Task: estimate the ML-r2SCAN meta-GGA result for Ta2HfSnC (space group P4/mmm, No. 123).
Answer: elastic constant (C66) 73.4 GPa

Q: What does ML-r2SCAN meta-GGA give for AgInAl4Se8 (space group C2, No. 5)?
A: The elastic constant (C66) is 29.3 GPa.

Q: What does ML-r2SCAN meta-GGA give for TiPd9In2 (space group P4/mmm, No. 123)?
A: The elastic constant (C66) is 85.8 GPa.

Task: estimate the ML-r2SCAN meta-GGA result for Ti2MnPd2Pt2 (space group P4/mmm).
Answer: elastic constant (C66) 112.0 GPa